Surrogate-model predictions

Calculations on rhombohedral Li7NbO6 [R3, rhombohedral] with ML-r2SCAN (remark: without LO-TO splitting) yield a maximum zone-center phonon frequency (no LO-TO splitting) of 743 cm^-1.

With ML-r2SCAN, we obtain for cubic Zr3MnScAlO [F-43m, cubic] an elastic shear modulus of 75 GPa.

With ML-r2SCAN, we obtain for a monoclinic GaB15As8P8(11-2) slab [C2, monoclinic] a specific surface energy of 1.62 J/m^2.

Calculations on monoclinic SrRbPuS3 [C2, monoclinic] with ML-r²SCAN+rVV10 yield a m_e* of 14.2 mₑ.

Calculations on amorphous S-La (40 at.% La, balance S) with ML-r²SCAN+rVV10 (remark: a learned potential made the glass) yield a Young's modulus E of 51.8 GPa.

With ML-r²SCAN+rVV10, we obtain for an orthorhombic CaLaSb4(110) slab [Cmmm, orthorhombic] a work function φ of 3.96 eV.

Calculations on Zn0.9375Cd0.0625S0.375Te0.625/InAs0.375P0.625 on GaAs(001) with ML-HSE06 + SOC (remark: this method failed a lab check) yield a valence-band edge of Zn0.9375Cd0.0625S0.375Te0.625 above that of InAs0.375P0.625 of -0.05 eV.

With ML-r2SCAN, we obtain for a V3Cd gate electrode on HfO2 (remark: a learned potential made the glass) a work of separation with slabs frozen at the interface geometry of 1.57 J/m^2.

With ML-r2SCAN, we obtain for orthorhombic SrLi2Y2Cu5O10 [Imm2, orthorhombic] a m_e* of 1.37 mₑ.

Calculations on the β-Ga1.5In0.5O3–β-Ga1.75Al0.25O3 heterointerface (substrate: β-Ga2O3(010)) with an ML model of a dielectric-dependent hybrid + SOC (remark: this method failed a lab check) yield a valence-band edge of β-In0.5Ga1.5O3 above that of β-Al0.25Ga1.75O3 of 0.02 eV.

Calculations on a Ba4Ta2O9 (0001)/TiP2S6 (100) stack with ML-r²SCAN+rVV10 (remark: this method failed a lab check) yield a separation work of 0.28 J/m^2.

With ML-r²SCAN+rVV10, we obtain for monoclinic MgBrF [P2_1/m, monoclinic] an effective mass of a hole (m*_h) of 1.64 mₑ.

Calculations on a crystalline Ti3Nb gate electrode on ZrO2 with ML-r2SCAN (remark: a learned potential made the glass; this method failed a lab check) yield an effective work function of the metal on the dielectric of 3.60 eV.

With ML-r²SCAN+U and HSE06, we obtain for cubic NiHfF6 [Fm-3m, cubic] a high-frequency dielectric constant of 2.05.

Calculations on orthorhombic C4H7N2O3SiCa [P2_12_12_1, orthorhombic] with ML-r²SCAN+rVV10 yield an effective mass of a hole (m*_h) of 9.4 mₑ.

With ML-r²SCAN with HSE06's shift, we obtain for amorphous Se0.39S0.27Ge0.19Si0.15 (remark: a learned potential made the glass; this method failed a lab check) a predicted Tauc gap of 1.89 eV.

Calculations on AlAs0.6875P0.3125/In0.4375Al0.5625As on InP(001) with ML-HSE06 + SOC (remark: this method failed a lab check) yield a conduction-band edge of In0.4375Al0.5625As above that of AlAs0.6875P0.3125 of 0.15 eV.

Calculations on a monoclinic Ca2GaRhO6(111) slab [P2_1/c, monoclinic] with ML-RPBE yield an E_ads of CO (RPBE) of -1.09 eV.

With ML-PBEsol + SOC, we obtain for orthorhombic Sc2Nb3V6B2MoRh5 [Pbam, orthorhombic] an electron-phonon resistivity at 300 K of 72 micro-ohm cm.

Calculations on Ag (100) on ZnCN2 (110) with ML-r²SCAN+rVV10 with HSE06 band edges (remark: this method failed a lab check) yield a Schottky barrier Φ_n of 2.66 eV.

With ML-r²SCAN+rVV10, we obtain for amorphous In70Zn22Ga8 oxide (remark: a learned potential made the glass) an energy of formation from the elements of -1.75 eV per atom.

Calculations on a-SiO2/a-HfO2 (oxide layer: 50% In + 50% Lu, 10.9×10¹⁴ cations/cm²) with ML-r2SCAN (remark: a learned potential made the glass; this method failed a lab check; the HfO2 is largely crystalline) yield a threshold-voltage change (ΔV_TH) of -0.171 V.

With ML-PBEsol, we obtain for orthorhombic SrPd2Ru2 [Fddd, orthorhombic] a B_0 of 134 GPa.

With ML-r²SCAN+rVV10, we obtain for P21/m ZrS3(001) on R3m GeTe(11-20) (remark: this method failed a lab check) a separation work of 0.28 J/m^2.